Predictions of a model fitted to DFT (not first-principles results)

[ML-HSE06] amorphous Si78Y12Sc10 oxide (remark: a learned potential made the glass): predicted gap with tail states = 5.90 eV
[ML-r2SCAN] melt-quenched amorphous Si28.1B5.6La1.4O61N3.9 (remark: a learned potential made the glass): static relative permittivity = 4.54
[ML-r2SCAN] Cu2TaAl intermetallic (P4/nmm, #129): shear modulus = 72 GPa
[ML-r2SCAN] Al2P2Ti3O12 (Pc, #7), neutral O monovacancy, O-rich growth conditions: formation enthalpy = 5.17 eV
[ML-HSE06+SOC] interface of In0.125Al0.125Ga0.75Sb with CdS0.625Te0.375 (substrate: GaSb(001)) (remark: this method failed a lab check): valence band lineup (first layer measured from the second layer) = 1.13 eV
[ML-r2SCAN] Be5Au/diamond(110) interface: interface energy per unit area = 3.05 J/m²
[ML-HSE06+SOC] interface of Si0.21875Ge0.78125 with Si0.96875Sn0.03125 (substrate: Si0.6875Ge0.3125(001)) (remark: this method failed a lab check): conduction band lineup (second layer measured from the first layer) = -0.42 eV
[ML-r²SCAN with HSE06 band edges] CuS2/ZnS(001) interface (remark: this method failed a lab check): electron injection barrier = 2.02 eV
[ML-r2SCAN] SrNiZnGa intermetallic (R3m, #160), (11-20) surface plane: workfunction = 3.43 eV
[ML-r2SCAN] HfPt4Al3 intermetallic (R-3m, #166): average linear thermal expansion coefficient at 300 K = 10.7 ppm/°C
[ML-r²SCAN+D3] melt-quenched amorphous arsenic-sulfur (56 at.% As and 44 at.% S) (remark: a learned potential made the glass): formation energy = -0.01 eV atom⁻¹
[ML-r²SCAN+rVV10] C7H11NO4 (P21, #4), neutral C monovacancy, C-rich growth conditions: formation enthalpy = 0.47 eV
[ML-r2SCAN] FeNb3O9 (C2/c) (remark: without LO-TO splitting): maximum zone-center phonon frequency (no LO-TO splitting) = 971 cm^-1
[ML-r2SCAN] Ti4MnGa3 intermetallic (I4/mmm, #139), (112) surface plane: workfunction = 3.95 eV
[an ML model of a dielectric-dependent hybrid+SOC] Ba0.5Pb0.5Hf0.25Sn0.75O3/Ca0.5Pb0.5ZrO3 on LaScO3(001) (remark: this method failed a lab check): conduction band lineup (second layer measured from the first layer) = 1.07 eV
[ML-r²SCAN+rVV10] melt-quenched amorphous Si/Y-doped Ta2O5 (12 cation % Si and 10 cation % Y) (remark: a learned potential made the glass): formation energy = -3.09 eV atom⁻¹
[ML-r2SCAN] Zn2Ba2P2BrCl (P21/m, #11): ε_inf = 5.82
[ML-r²SCAN+rVV10] YScO3(110)/Zr3GeO8(101) stack (remark: this method failed a lab check): interfacial work of separation = 2.62 J/m²
[ML-r2SCAN] SrLaGa2 (Cmcm): K_0 = 39.3 GPa
[ML-r²SCAN+rVV10] BeMg2N2 (P212121): heat of formation = -1.00 eV atom⁻¹
[ML-r2SCAN] copper tin germanide Cu6SnGe (Pmm2, #25), (121) surface plane: E_surf = 1.05 J/m²
[ML-r2SCAN] Zr6TaZn6Fe10Ir (P63/mmc): predicted band-gap energy = 0.00 eV
[ML-HSE06] Ce(H2RbO2)3·H2O (P-1, #2): predicted band-gap energy = 3.52 eV
[ML-r²SCAN+rVV10 with HSE06 band edges] hexagonal C(0001) on an AlAs(110) substrate (remark: this method failed a lab check): electron injection barrier = 0.83 eV
[ML-r2SCAN] ZrPd5P (P4/mmm): plasma frequency = 2.92 eV
[ML-r2SCAN] YPS (Pnma, #62), neutral Y monovacancy, Y-rich growth conditions: formation enthalpy = 7.30 eV
[ML-r²SCAN+D3] amorphous As12Se88 (remark: a learned potential made the glass): predicted bandgap without tail states = 1.62 eV
[ML-r²SCAN+rVV10] melt-quenched amorphous silicon-tellurium-selenium (40 at.% Si, 22 at.% Te and 38 at.% Se) (remark: a learned potential made the glass): formation energy = -0.20 eV atom⁻¹
[ML-r²SCAN+rVV10] Ba2GeS4 (P21/m, #11): effective mass of electrons = 0.83 mₑ
[ML-r²SCAN+rVV10] amorphous Al45Ta42Nb13 oxide (remark: a learned potential made the glass): E-modulus = 104 GPa
[ML-r2SCAN] SrAgAu2 (Cmcm): predicted band-gap energy = 0.00 eV
[ML-PBEsol] dysprosium lead nitride Dy2PbN (P63/mmc, #194): resistivity ρ at 300 K = 22.6 μΩ cm